Within ML-r2SCAN shifted to the HSE06 gap + spin-orbit coupling, RbAs(SO₄)₂ (No. 155) is found to have an efficiency of an ideal solar cell 0.5 μm thick by direct absorption of 0.0 %.

CeMnCr₂O₈ (No. 8) was studied in ML-r2SCAN+U shifted to the HSE06 gap, where its efficiency of an ideal solar cell 0.5 μm thick by direct absorption equals 23.8 %.

CsRbSnCl₅F (No. 107) was studied in ML-r2SCAN+rVV10 shifted to the HSE06 gap, where its efficiency of an ideal solar cell 0.5 μm thick by direct absorption equals 0.0 %.

Within ML-r2SCAN shifted to the HSE06 gap, RbVCuO₄ (No. 12) is found to have an efficiency of an ideal solar cell 0.5 μm thick by direct absorption of 0.5 %.

NaYMgWO₆ (No. 7) was studied in ML-r2SCAN shifted to the HSE06 gap, where its efficiency of an ideal solar cell 0.5 μm thick by direct absorption equals 0.0 %.

Within ML-r2SCAN+rVV10 shifted to the HSE06 gap, RbLiYCl₅ (No. 15) is found to have an efficiency of an ideal solar cell 0.5 μm thick by direct absorption of 0.0 %.

YSeF (No. 2) was studied in ML-r2SCAN shifted to the HSE06 gap, where its efficiency of an ideal solar cell 0.5 μm thick by direct absorption equals 1.4 %.

O12H20 (P-1) was studied in ML-r2SCAN+rVV10 shifted to the HSE06 gap, where its efficiency of an ideal solar cell 0.5 μm thick by direct absorption equals 0.0 %.

C₁₁H₁₅CuBr₃O₅ (No. 2) was studied in ML-r2SCAN+rVV10 shifted to the HSE06 gap, where its efficiency of an ideal solar cell 0.5 μm thick by direct absorption equals 1.2 %.

Within ML-r2SCAN shifted to the HSE06 gap, CsCdScF₆ (No. 74) is found to have an efficiency of an ideal solar cell 0.5 μm thick by direct absorption of 0.0 %.

Within ML-r2SCAN shifted to the HSE06 gap, Sr4Cr6O12S (I-43m) is found to have an efficiency of an ideal solar cell 0.5 μm thick by direct absorption of 2.7 %.

C₁₄H₈N₂Se (No. 4) was studied in ML-r2SCAN shifted to the HSE06 gap, where its efficiency of an ideal solar cell 0.5 μm thick by direct absorption equals 8.4 %.

Within ML-r2SCAN shifted to the HSE06 gap, Ba₂Sb₂O₂Te₃ (No. 12) is found to have an efficiency of an ideal solar cell 0.5 μm thick by direct absorption of 25.2 %.

Y₃In₄Sb₉Te₂₄ (No. 160) was studied in ML-r2SCAN+rVV10 shifted to the HSE06 gap, where its efficiency of an ideal solar cell 0.5 μm thick by direct absorption equals 19.2 %.

Within ML-r2SCAN+rVV10 shifted to the HSE06 gap, YBiBr₆ (No. 5) is found to have an efficiency of an ideal solar cell 0.5 μm thick by direct absorption of 0.0 %.

Within ML-r2SCAN+U+rVV10 shifted to the HSE06 gap, CdTlVCl₆ (No. 5) is found to have an efficiency of an ideal solar cell 0.5 μm thick by direct absorption of 5.4 %.

Na₂SnGeS₄ (No. 82) was studied in ML-r2SCAN+rVV10 shifted to the HSE06 gap, where its efficiency of an ideal solar cell 0.5 μm thick by direct absorption equals 7.1 %.

MgSi(BO₃)₂ (No. 148) was studied in ML-r2SCAN+U shifted to the HSE06 gap, where its efficiency of an ideal solar cell 0.5 μm thick by direct absorption equals 0.0 %.

Nb₃NpBr₄Cl₃ (No. 156) was studied in ML-r2SCAN+rVV10 shifted to the HSE06 gap, where its efficiency of an ideal solar cell 0.5 μm thick by direct absorption equals 25.4 %.

NaPaSbN (No. 129) was studied in ML-r2SCAN shifted to the HSE06 gap, where its efficiency of an ideal solar cell 0.5 μm thick by direct absorption equals 11.3 %.

Within ML-r2SCAN shifted to the HSE06 gap, Ce₂La₈O₁₅ (No. 13) is found to have an efficiency of an ideal solar cell 0.5 μm thick by direct absorption of 7.9 %.

Cs₂GeH₅C₆I₅F₂ (No. 6) was studied in ML-r2SCAN+rVV10 shifted to the HSE06 gap, where its efficiency of an ideal solar cell 0.5 μm thick by direct absorption equals 3.2 %.

Within ML-r2SCAN+rVV10 shifted to the HSE06 gap, LiCeBrCl₄ (No. 159) is found to have an efficiency of an ideal solar cell 0.5 μm thick by direct absorption of 13.9 %.

Within ML-r2SCAN shifted to the HSE06 gap, Ca₃La₂As₄ (No. 12) is found to have an efficiency of an ideal solar cell 0.5 μm thick by direct absorption of 11.9 %.

metascolecite (CaAl₂Si₃O₁₀·2H₂O) was studied in ML-r2SCAN shifted to the HSE06 gap, where its efficiency of an ideal solar cell 0.5 μm thick by direct absorption equals 0.0 %.

Within ML-r2SCAN shifted to the HSE06 gap + spin-orbit coupling, K4CsCl5 (I4/m) is found to have an efficiency of an ideal solar cell 0.5 μm thick by direct absorption of 0.0 %.

Within ML-r2SCAN shifted to the HSE06 gap, Cd₅(BO₃)₃Cl (No. 8) is found to have an efficiency of an ideal solar cell 0.5 μm thick by direct absorption of 0.1 %.

Cs2AsMgCl6 (Fm-3m) was studied in ML-r2SCAN+rVV10 shifted to the HSE06 gap, where its efficiency of an ideal solar cell 0.5 μm thick by direct absorption equals 2.5 %.

RbSn₃SbTe₅ (No. 160) was studied in ML-r2SCAN+rVV10 shifted to the HSE06 gap, where its efficiency of an ideal solar cell 0.5 μm thick by direct absorption equals 20.9 %.

Within ML-r2SCAN+rVV10 shifted to the HSE06 gap, CuNb₂PSe₁₀ (No. 15) is found to have an efficiency of an ideal solar cell 0.5 μm thick by direct absorption of 26.5 %.

NaCaUBr₆ (No. 163) was studied in ML-r2SCAN+U+rVV10 shifted to the HSE06 gap, where its efficiency of an ideal solar cell 0.5 μm thick by direct absorption equals 1.8 %.

Within ML-r2SCAN+rVV10 shifted to the HSE06 gap, CH4O7P2Pu (P-1) is found to have an efficiency of an ideal solar cell 0.5 μm thick by direct absorption of 1.2 %.